Surrogate-model predictions

We ran ML-estimated r2SCAN+rVV10 on a tetragonal Nb3Si2(100)/monoclinic Y2GeO5(10-1) junction (remark: this method failed a lab check: work of separation) and found that its work of separation is 1.96 J/m². We ran ML-estimated r2SCAN+rVV10 on Fm-3m K2S(110) on Pbcn Rh2O3(001) and found that its work of separation is 1.6 J/m². We ran ML-estimated r2SCAN+rVV10 on Pt3Sn(111) on MgO(110) (rock salt structure) (remark: this method failed a lab check: a work of adhesion's change between two substrates) and found that its work of separation is 1.8 J/m². When Fm-3m Pt(100) on Fm-3m TbAs(100) is calculated with ML-estimated r2SCAN+rVV10, the work of separation is 3.22 J/m².